formula	space group	system	method	remark	result
CuTi2SbO6	Pbca	-	ML-r2SCAN and r2SCAN+rVV10	-	static ε_r 27
Ba2BeCa3O6	Cmc21	temperature: 300	ML-r2SCAN	-	r2SCAN-BTE orientationally averaged lattice thermal conductivity at 300 K in the isotopically pure limit 2.6 W/(m·K)
AgO5SeTl	C2	-	ML-r2SCAN+rVV10	-	CBM effective mass 0.4 m₀
orthorhombic perovskite-structured SrSnO3(001)/Nb(110) interface	-	-	ML-r2SCAN+rVV10	this method failed a lab check	interfacial work of separation 3.6 J/m^2
(C4H6O4)(CH4OLi2)	I-43m	-	ML-r2SCAN+rVV10	-	ΔE_f -0.8 eV atom⁻¹
amorphous Ge23Si9As11Te53Se4	-	-	an ML model of a learned potential	-	mass per unit volume 4.9 g/cc
P63/mmc BN(0001)/I-4 BAsO4(100) interface	-	-	ML-r2SCAN+rVV10	this method failed a lab check	interfacial work of separation 0.2 J/m^2
Ir(001) on SiC(11−20) (4H structure)	-	-	ML-r2SCAN+rVV10 with HSE06 band edges	-	E_c − E_F at the interface 1.8 eV
In0.625Ga0.375As0.9375Sb0.0625/In0.6875Ga0.3125As0.4375P0.5625 on GaSb(001)	-	-	ML-HSE06 with spin–orbit coupling	this method failed a lab check	conduction-band edge of In0.6875Ga0.3125As0.4375P0.5625 above that of In0.625Ga0.375As0.9375Sb0.0625 0.3 eV
garnet-type Ca3O12Te2Zn3	-	Ho_Ca	ML-DD-RSH-CAM	further charges may be stable; 4f levels left out	transition level ε(+/0) measured from the VBM 5.7 eV
InAs0.9375Sb0.0625/In0.875Al0.125As0.5Sb0.5 on CdSe(001)	-	-	ML-HSE06 with spin–orbit coupling	this method failed a lab check	conduction-band edge of In0.875Al0.125As0.5Sb0.5 above that of InAs0.9375Sb0.0625 0.4 eV
P-3m1 MgCl2(0001) on Fm-3m CaF2(111)	-	-	ML-r2SCAN+rVV10	this method failed a lab check	interfacial work of separation 0.2 J/m^2
Ga22Te30S48 glass	-	-	ML-HSE06	a learned potential made the glass	predicted band gap excluding tail states 1.6 eV
Ca16Pt7	P6/mmm	-	ML-r2SCAN	-	predicted bandgap energy 0.0 eV
CrCs12FH11O6Se4	P-1	(001) surface	ML-r2SCAN+rVV10	-	surface energy per unit area 0.2 J/m^2
Ba14Zn7Ag9Pd7	Amm2	-	ML-r2SCAN	-	predicted bandgap energy 0.0 eV